Predictions of a model fitted to DFT for real and hypothetical materials.

InCl3 in C2/m by ML-r2SCAN+rVV10 (remark: without LO-TO splitting) → ω<sub>max</sub>(Γ) 293 cm^-1
BaFO<sub>2</sub>Sb in #63 by ML-r2SCAN → E<sub>form</sub> -2.63 eV atom⁻¹
P<sub>10</sub>Si<sub>7</sub>Sr in #1 by ML-r2SCAN → low-frequency dielectric constant 17.5
1L-MoTe<sub>2</sub> supported on Nb<sub>2</sub>CS<sub>2</sub> by ML-r2SCAN+rVV10 → work of separation without relaxation 0.36 J m⁻²
C<sub>10</sub>H<sub>17</sub>NO<sub>5</sub>S in #2 by ML-r2SCAN+rVV10 → predicted energy band gap 4.37 eV
P63/mmc Tc(0001) on C2/c SnTh2O6(001) by ML-r2SCAN+rVV10 with HSE06 band edges (remark: this method failed a lab check) → φ<sub>Bn</sub> 1.20 eV
Ga<sub>9</sub>O<sub>10</sub>Sc<sub>21</sub>Si in #123 by ML-r2SCAN → predicted energy band gap 0.00 eV
Sr-Pd-Zr compound SrPd<sub>2</sub>Zr in #59, (001) face by ML-r2SCAN → E<sub>surf</sub> 0.41 J m⁻²
W<sub>43</sub>Se<sub>26</sub>Ge<sub>18</sub>Sb<sub>13</sub> glass by ML-r2SCAN+rVV10 (remark: a learned potential made the glass) → elastic modulus 74 GPa
1L-HfSe<sub>2</sub> supported on TiS<sub>2</sub> by ML-r2SCAN+rVV10 with HSE06 band edges (remark: this method failed a lab check) → φ<sub>Bn</sub> 1.03 eV
CuC<sub>10</sub>N<sub>2</sub>H<sub>8</sub>Br<sub>4</sub> in #2 by ML-r2SCAN+rVV10 → hole effective mass m<sub>h</sub>* 11.4 m_e
La4Ta6O19 in I23 by ML-HSE06 → predicted energy band gap 0.04 eV
AgBaLaOS<sub>2</sub> in #63 by ML-r2SCAN+rVV10 → E<sub>form</sub> -2.24 eV atom⁻¹
Ge<sub>2</sub>NiO<sub>6</sub>Sr in #15 by ML-HSE06, on the structure from r2SCAN+U → ε<sub>inf</sub> 3.36
La5YMg7Al2Ga in P4/mmm by ML-r2SCAN → bulk modulus 43.2 GPa
ZnTe<sub>0.8125</sub>S<sub>0.1875</sub>/GaSb<sub>0.25</sub>As<sub>0.75</sub> (substrate: InP(001)) by ML-HSE06 with spin–orbit coupling (remark: this method failed a lab check) → conduction-band offset (second layer minus the first layer) -0.80 eV